Rough figures, taken from calculations and perturbed at random.

Applied to F on O's site next to F on O's site in alpha-quartz SiO2 (P3221), approximate HSE06 gives the metastable transition level below conduction band (+2/+1) as 3.28 eV.
The short answer is that the approximate HSE06+SOC shift of the electron barrier for the In-on-Si defect in atomic layer 3 (site 3, next to 4 Si atoms) of the Si/amorphous Ti0.50Si0.50 junction, sample 7 is about 0.27 eV.
We consider Sb for Si in plane 2 (site 4, with 3 Ti and 3 Si as neighbours) at a contact of amorphous Ti0.50Si0.50 on Si, sample 16, for which the approximate r2SCAN (VASP, relaxed) segregation energy from the bulk is about -1.3 eV.
The entry for C on Al's site next to Ge on Al's site in α-Al2O3 (R-3c) records the approximate HSE06 binding energy (positive if they attract) (between neutral defects) as 2.5 eV.
Modelling P-3m1 PtTe2(0001) on Pm-3m FeNi3(110) with approximate r2SCAN+rVV10, one finds that the work of separation is about 2.1 J/m².
The transition level above valence band (+3/+2) for an aluminum–nitrogen defect pair (Al_Sc–N_O) in bixbyite Sc2O3 (remark: the host may rearrange around Al_Sc–N_O(+3)), according to approximate PBE0, is about 2.13 eV.
Our approximate HSE06 estimate of the binding energy (positive if they attract) (between neutral defects) for a vacancy of O next to a vacancy of Si in ZrSiO4 (I41/amd) (remark: v_O–v_Si can rearrange into a lower defect; v_Si(0) can rearrange into a lower defect; the host may rearrange around v_Si(0); v_Si can rearrange into a lower defect) is about 6.5 eV.
As for Sr on Hf's site next to Ti on Hf's site in HfO2 (Pca21) (remark: the host may rearrange around Sr_Hf–Ti_Hf(0)), the binding energy (positive if they attract) (between neutral defects) with approximate HSE06 comes out at 1.1 eV.
At the approximate r2SCAN+rVV10 with HSE06 band edges level, the electron barrier from the lower sheet into the upper for MoSTe on MoTe2 is 0.21 eV.
The unrelaxed work of separation for the amorphous Al2O3/Hf3W interface (remark: a learned potential made the glass), according to approximate r2SCAN, is about 4.05 J/m².
Within the approximate HSE06 approximation, the segregation energy (from the interior of Si0.5Ge0.5) for C in place of Ge or Si at the interface of Si0.5Ge0.5 on Si(001) (1.69×10¹⁴ per cm²) (remark: the alloy is an ordered stand-in) takes the value about -0.21 eV.
If you need the electron barrier from the first layer into the second for Al0.0625Ga0.9375As0.5P0.5/In0.1875Al0.75Ga0.0625P on AlAs0.25P0.75(001), approximate HSE06+SOC gives about -0.6 eV.
For Pd(111)/Sn-ended SrSnO3(010) (orthorhombic perovskite type) (remark: this method failed a lab check: a work of adhesion's change between two substrates), the work of separation at the approximate r2SCAN+rVV10 level of theory is 1.5 J/m².
Using approximate r2SCAN with HSE06 band edges, we find that the hole barrier for ZrNi3 on AlGaN2(10-10) (remark: this method failed its lab check) is about 2.2 eV.
In the case of nitrogen diffusing interstitially in Ag, the migration barrier (in all three dimensions) from approximate r2SCAN is about 0.7 eV.
